Estimates, from a fitted model

For each compound: ML-estimated refractive index; ML-estimated Young's modulus E [GPa]; ML-estimated volume per atom [Å³]
Gd$_{2}$MnO$_{5}$ is 2.28 177 12.9
KAsSeI2 is 2.56 17.8 36
MnCoH$_{16}$Cl$_{4}$O$_{8}$ is 1.59 29.7 10.7
Te$_{2}$TlAl$_{3}$O$_{12}$ is 1.97 288 10.4
LiBe$_{4}$SbO$_{7}$ is 1.77 235 8.4
AlRhS$_{3}$ is 3.41 134 16.8
NaCaAs is 2.85 64 25
Al$_{0.65}$In$_{0.35}$N is 2.25 245 12.0
KRbY6Se2O16 is 1.80 130 14.3
H8MoN2Br6 (Fm-3m) is 1.99 17.9 16.7
Dy$_{4}$Ag$_{3}$Br$_{3}$O$_{15}$ is 1.91 76 14.7
K$_{3}$Li$_{3}$Al$_{2}$F$_{12}$ is 1.36 61 12.8
Sr$_{2}$Fe$_{0.97}$Te$_{0.8265}$I$_{0.0435}$O$_{6}$ is 2.10 168 12.5
Mg$_{0.035}$Ti$_{0.035}$Ga$_{0.2325}$Al$_{0.6975}$N (P6$_{3}$mc) is 2.19 276 10.8
Sr$_{3}$As$_{2}$ is 3.08 50 32
TePb$_{2}$Se$_{5}$ (C2/m) is 4.00 36.1 28